Estimated by a model fitted to DFT

surrogate r2SCAN+rVV10 gives a Nb5N6 (10-12)/Ca2Al2O5 (010) junction (remark: this method failed a lab check: work of separation) a work of interfacial separation of 2.29 J/m^2.
surrogate r2SCAN+rVV10 predicts that a LaAsTe (001)/rhombohedral CuAlO2 (01-12) junction has a work of interfacial separation of 0.69 J/m^2.
surrogate r2SCAN+rVV10 predicts that a Cu3Ge (100)/Ag (110) junction has a work of interfacial separation of 2 J/m^2.
surrogate r2SCAN+rVV10 predicts that Fm-3m DyH2(111) on Fm-3m NaI(100) (remark: this method failed a lab check: work of separation) has a work of interfacial separation of 0.31 J/m^2.
surrogate r2SCAN+rVV10 predicts that a HfRu (100)/Ir (111) junction has a work of interfacial separation of 5.9 J/m^2.
surrogate r2SCAN+rVV10 gives a LuMg (111)/TmNiSb (110) junction (remark: this method failed a lab check: work of separation) a work of interfacial separation of 2.32 J/m^2.
surrogate r2SCAN+rVV10 predicts that a ZrIr3 (100)/TmOI (001) junction (remark: this method failed a lab check: work of separation) has a work of interfacial separation of 1.17 J/m^2.
surrogate r2SCAN+rVV10 gives P4/mbm V3B2(201) on P4/nmm AgLaOS(001) (remark: this method failed a lab check: work of separation) a work of interfacial separation of 2.27 J/m^2.
surrogate r2SCAN+rVV10 predicts that a TiTc (110)/ScB12 (110) junction has a work of interfacial separation of 5.53 J/m^2.
surrogate r2SCAN+rVV10 predicts that a WSi2 (001)/BaWO4 (001) junction (remark: this method failed a lab check: work of separation) has a work of interfacial separation of 1.1 J/m^2.
surrogate r2SCAN+rVV10 gives a TbMg (110)/TiSi2 (021) (Cmcm) junction a work of interfacial separation of 2.47 J/m^2.
surrogate r2SCAN+rVV10 predicts that a ScGe (010)/Be (0001) junction has a work of interfacial separation of 2.24 J/m^2.
surrogate r2SCAN+rVV10 predicts that a Ta4N5 (001)/B (01-12) junction (remark: this method failed a lab check: work of separation) has a work of interfacial separation of 3 J/m^2.
surrogate r2SCAN+rVV10 gives a SrTl (110)/SrMg2Sb2 (0001) junction (remark: this method failed a lab check: work of separation) a work of interfacial separation of 0.9 J/m^2.
surrogate r2SCAN+rVV10 predicts that a PdTe (0001)/Sr3V2O8 (01-12) junction (remark: this method failed a lab check: work of separation) has a work of interfacial separation of 0.58 J/m^2.
surrogate r2SCAN+rVV10 gives P63/mmc Hf2S(10-10) on R3m BaTiO3(11-20) (remark: this method failed a lab check: work of separation) a work of interfacial separation of 1.21 J/m^2.